tetragonal Ti₆Al₆Zn₂Cu₃Ni₃Pt₄ (space group P4̄m2, no. 115), (112)-oriented surface | an ML model of the study of adsorption in HSE06 (starting from r2SCAN's structures) | E_ads of OH (HSE06) -1.72 eV
orthorhombic intermetallic BaSr₂Al₄ (space group Immm, no. 71), (112)-oriented surface | an ML model of the study of adsorption in HSE06 (starting from r2SCAN+rVV10's structures) | HSE06 adsorption energy of O -2.26 eV
Mo3Al (space group Pm-3n), (100) surface | ML-RPBE | Ead of O using RPBE -1.52 eV
tetragonal intermetallic TaNi₂Au (space group I4̄m2, no. 119), (112)-oriented surface | ML-RPBE | ΔE_OH* (RPBE) -1.07 eV
Ba2AuO4 (space group I4/mmm), (111) surface | an ML model of the study of adsorption in HSE06 (starting from r2SCAN's structures) | E_ads of H₂O (HSE06) -0.85 eV
orthorhombic intermetallic Y₂Ni₂Au (space group Cmmm, no. 65), (010)-oriented surface | ML-RPBE | Ead of H using RPBE -0.61 eV
monoclinic FrRbAu₂S₄O₁₆ (space group P2₁, no. 4), (001)-oriented surface | an ML model of the study of adsorption in HSE06 (starting from r2SCAN+rVV10's structures) | E_ads of CO (HSE06) -0.17 eV
tetragonal zinc zirconium telluride ZnZrTe (space group P4/nmm, no. 129), (100)-oriented surface | ML-r2SCAN | r²SCAN adsorption energy of C 2.26 eV
rhombohedral intermetallic Zr₄Mn (space group R3̄m, no. 166), (112̄6)-oriented surface | ML-r2SCAN | r²SCAN adsorption energy of N -3.33 eV
HfZrN (space group P42/mnm), (110) surface | ML-r2SCAN | r²SCAN adsorption energy of H -1.32 eV
tetragonal nickel chromium arsenide Ni₄CrAs₄ (space group I4/m, no. 87), (101)-oriented surface | ML-RPBE | Ead of O using RPBE 0.70 eV
tetragonal Zr₄Ti₈BC₂N₈ (space group P4/mmm, no. 123), (110)-oriented surface | an ML model of the study of adsorption in HSE06 (starting from r2SCAN's structures) | E_ads of CH₃ (HSE06) 0.29 eV
orthorhombic silver calcium vanadium oxide AgCaVO₄ (space group Pnma, no. 62), (110)-oriented surface | ML-RPBE | Ead of N using RPBE 2.45 eV
YMn5AsS9 (space group P21/c), (100) surface | an ML model of the study of adsorption in HSE06+D4 (starting from r2SCAN's structures) | ΔE_H* (HSE06+D4) -0.28 eV
triclinic BaSrYWO₆ (space group P1̄, no. 2), (110)-oriented surface | ML-RPBE | Ead of C using RPBE 3.40 eV
BaSrZnWO6 (space group F-43m), (110) surface | an ML model of the study of adsorption in HSE06+D4 (starting from r2SCAN's structures) | OH adsorption energy (HSE06+D4) 0.73 eV
tetragonal iron silicide Fe₃Si (space group P4₂/mmc, no. 131), (101)-oriented surface | ML-RPBE | ΔE_OH* (RPBE) -0.57 eV
monoclinic technetium nickel phosphide Tc₃NiP₄ (space group Pm, no. 6), (101)-oriented surface | ML-r2SCAN | r²SCAN adsorption energy of N 0.00 eV
Hf3Cu2Ga4 (space group Cm), (110) surface | ML-r2SCAN | ΔE_CO* (r2SCAN) -2.15 eV
hexagonal gadolinium nickel arsenide Gd₂Ni₃As (space group P6₃/mmc, no. 194), (101̄0)-oriented surface | an ML model of the study of adsorption in HSE06 (starting from r2SCAN's structures) | HSE06 adsorption energy of O -2.31 eV
orthorhombic sodium molybdenum oxide NaMoO₃ (space group Pnma, no. 62), (210)-oriented surface | ML-RPBE | Ead of H using RPBE -0.37 eV
orthorhombic intermetallic MnPtSc₂ (space group Pmmn, no. 59), (001)-oriented surface | ML-RPBE | ΔE_CO* (RPBE) -1.82 eV
monoclinic intermetallic Pd₄GaBi₅ (space group C2/m, no. 12), (201̄)-oriented surface | an ML model of the study of adsorption in HSE06 (starting from r2SCAN's structures) | E_ads of HCOO (HSE06) -0.89 eV
orthorhombic yttrium zirconium germanide YZrGe₂ (space group Pmn2₁, no. 31), (100)-oriented surface | ML-RPBE | ΔE_CH₃* (RPBE) 0.51 eV